Calculated results with some random noise added

{"formula": "HfZrO4", "sg": "Pc", "case": "C on O's site next to Y on Zr's site, an ordered alloy", "xc": "approximate HSE", "E_bind for C_{O}⁻² + Y_{Zr}⁻¹ → (C_{O}–Y_{Zr})⁻³ (isolated defects minus complex) [eV]": -0.94}
{"formula": "ferroelectric orthorhombic HfO₂", "case": "F_{O}–Ti_{Hf} complex", "xc": "approximate HSE", "E_bind for F_{O}⁺¹ + Ti_{Hf}⁻² → (F_{O}–Ti_{Hf})⁻¹ (isolated defects minus complex) [eV]": 0.55}
{"formula": "α-quartz GeO₂", "sg": "P3₁21", "case": "N_{O}–Hᵢ complex", "xc": "approximate HSE", "E_bind for N_{O}⁺¹ + Hᵢ⁺¹ → (N_{O}–Hᵢ)⁺² (isolated defects minus complex) [eV]": -0.62}
{"formula": "rock-salt MgO", "case": "Ga_{Mg}–Ti_{Mg} complex", "xc": "approximate HSE", "E_bind for Ga_{Mg}⁺¹ + Ti_{Mg}⁰ → (Ga_{Mg}–Ti_{Mg})⁺¹ (isolated defects minus complex) [eV]": 0.08}